Surrogate-model predictions for real and hypothetical materials (not first-principles results):

| Compound | Space group | Method | Estimated energy band gap [eV] |
|---|---|---|---|
| Re2Sn2W4O21 | P2/c | ML-r2SCAN+rVV10 | 1.63 |